| Compound | Space group | Functional | Result |
|---|---|---|---|
| SeAlAsS4 | P21/m | ML-r2SCAN+rVV10 | effective hole mass 1.02 m0 |
| Ga2(CN2)3 | R-3c | ML-r2SCAN meta-GGA | effective hole mass 2.05 m0 |
| TlGaNb2O8 | P-3m1 | ML-r2SCAN meta-GGA | effective hole mass 2.95 m0 |
| BaGe2O5 | P21/c | ML-HSE06 with spin-orbit coupling where it matters, averaged at 300 K, over all directions | average effective mass of holes with the HSE06 hybrid functional 6.8 m0 |
| K2SnCl6 | P4/mnc | ML-HSE06 with spin-orbit coupling where it matters, averaged at 300 K | average effective mass of holes with the HSE06 hybrid functional 2.06 m0 |
| In3CoSe5S6F2 | C2/c | ML-r2SCAN meta-GGA | effective hole mass 3.04 m0 |
| monoclinic SrNb2O6 | - | ML-r2SCAN meta-GGA | effective hole mass 5.8 m0 |
| Cs8Na4Sc3Bi6As | P-1 | ML-r2SCAN+rVV10 | effective hole mass 3.7 m0 |
| Tl2MnCl3F | Immm | ML-r2SCAN+U+rVV10 | effective hole mass 2.61 m0 |
| C32H16Cl2N8Sr | P-1 | ML-r2SCAN+rVV10 | effective hole mass 5.0 m0 |
| Mg2P4O12·6H2O | P-1 | ML-r2SCAN meta-GGA | effective hole mass 11.9 m0 |
| Tl3VCu4SnS7 | R-3 | ML-r2SCAN meta-GGA | effective hole mass 2.07 m0 |
| Cs2NaScCl6 | Fm-3m | ML-r2SCAN+rVV10 | effective hole mass 2.30 m0 |
| NaMnVCl6 | P-31c | ML-r2SCAN+U+rVV10 | effective hole mass 5.8 m0 |
| ScNbO4 | P2/c | ML-r2SCAN meta-GGA | effective hole mass 3.02 m0 |
| Hf(CN2)2 | P21/c | ML-HSE06 with spin-orbit coupling where it matters, averaged at 300 K | average effective mass of holes with the HSE06 hybrid functional 1.27 m0 |
| Fr12KRb7Mg4Bi8 | R-3m | ML-r2SCAN+rVV10 | effective hole mass 2.28 m0 |
| C4H2Li2O4 | P21/c | ML-r2SCAN+rVV10 | effective hole mass 6.1 m0 |
| Sb10H6O2W2 | P21/c | ML-r2SCAN+rVV10 | effective hole mass 0.63 m0 |
| Sr2PoO4 | I4/mmm | ML-r2SCAN meta-GGA | effective hole mass 0.222 m0 |
| C14H17ClN2 | P21 | ML-r2SCAN+rVV10 | effective hole mass 9.6 m0 |
| Na2UGeTe4 | P2/m | ML-r2SCAN+rVV10 | effective hole mass 1.02 m0 |
| KP2ClO8 | C2/m | ML-r2SCAN meta-GGA | effective hole mass 4.1 m0 |
| Ag3ScO3 | P1 | ML-r2SCAN+U | effective hole mass 2.30 m0 |
| Y6Sb4O12Te3 | Fd-3m | ML-r2SCAN meta-GGA | effective hole mass 0.43 m0 |
| Ca8InCr7F40 | P-1 | ML-r2SCAN+U | effective hole mass 41 m0 |
| Fr4K3RbBr8 | R-3m | ML-r2SCAN+rVV10 | effective hole mass 3.7 m0 |
| Er2MgS4 | Fd-3m | ML-r2SCAN+rVV10 | effective hole mass 1.10 m0 |
| CaAgScS3 | P21/m | ML-r2SCAN meta-GGA | effective hole mass 0.78 m0 |
| Rb2NaInBr6 | Fm-3m | ML-r2SCAN+rVV10 | effective hole mass 1.81 m0 |
| Mg3CuNb2O9 | C2/m | ML-r2SCAN meta-GGA | effective hole mass 9.5 m0 |
| Cs3Mg2Si2Hg3F21 | Pm-3m | ML-r2SCAN meta-GGA | effective hole mass 4.5 m0 |